Within ML-r2SCAN+rVV10, CaGa2As2(10-14) [R-3m] with a GeTe(111) [Fm-3m] overlayer is found to have an interface dipole of 0.58 eV.
Within ML-r2SCAN+rVV10, NiCuZnSnTe4 in I-4 (temperature: 300 K) is found to have a lattice thermal conductivity (c) of 3.7 W/(m K).
BaNiAl2 in Cmcm was studied in ML-r2SCAN, where its resistivity times mean free path along best axis equals 14.6 ×10⁻¹⁶ Ω m².
Within ML-r2SCAN+rVV10 with HSE06 band edges, Ca3AsN(110) [Pnma]/La2O3(01-11) [P-3m1] is found to have a conduction offset (film less substrate) of -0.16 eV.
Within ML-r2SCAN, NiPtAu in Cm is found to have a resistivity times mean free path along worst axis of 15.3 ×10⁻¹⁶ Ω m².
Within ML-r2SCAN+rVV10, Hf2CrSe6 in C2/m is found to have a bulk over shear modulus of 2.32.
Within ML-r2SCAN, Sc2BiAs in R3m is found to have a formation energy with spin-orbit coupling of -1.11 eV/atom.
Within ML-r2SCAN, Y2AgAu in Pmma is found to have a reflectance (633 nm) of 50.9 %.